{"compound": "tetragonal Ni3P(100)/monoclinic ZnSiO3(100) Schottky contact", "method": "ML-r2SCAN+rVV10 with HSE06 band edges", "remark": "this method failed a lab check", "hole barrier height [eV]": 3.35}
{"compound": "BaAuAl2", "space_group": "Cmcm, no. 63", "method": "ML-r²SCAN", "interband part of Im ε(ω) at a photon energy of 3 eV": 11.5}
{"compound": "Fe8Ag3B3Rh4N6", "space_group": "Pmmm, no. 47", "method": "ML-r²SCAN", "maximum plasma frequency [eV]": 2.96}
{"compound": "Cu2WTe4", "space_group": "P-42m, no. 111", "method": "ML-r2SCAN+SOC", "spin splitting of the valence band [meV]": 17.91}
{"compound": "HgCd2Te2S", "space_group": "Cmc21, no. 36", "method": "ML-r2SCAN+rVV10", "density [g cm⁻³]": 6.33}
{"compound": "Ni(001) on diamond-structured C(111)", "method": "ML-r2SCAN+rVV10", "metal–substrate distance [Å]": 1.78}
{"compound": "CsVF6", "space_group": "R-3", "method": "ML-r²SCAN", "electron effective mass along the c axis [m₀]": 22.9}
{"compound": "Sn5V(PO4)6", "space_group": "R3, no. 146", "method": "ML-r2SCAN+U", "log-log slope of magnetic moment versus volume": 0.11}
{"compound": "Yb2Mo3Pd3", "space_group": "Immm, no. 71", "method": "ML-r²SCAN", "Debye temperature θ_D [K]": 285}
{"compound": "La2RuPtGa4", "space_group": "Amm2", "method": "ML-r²SCAN", "interband part of Im ε(ω) at a photon energy of 2 eV": 19.2}
{"compound": "CsK3NdAg3Se5", "space_group": "R-3", "system": "at 300 K", "method": "ML-r2SCAN+rVV10", "lattice heat conductivity [W/(m K)]": 0.62}
{"compound": "InP/In0.375Al0.625As0.6875Sb0.3125, (110) orientation, at the in-plane lattice constant of InP", "method": "ML-HSE06+SOC", "estimated E_g(InP) [eV]": 1.38}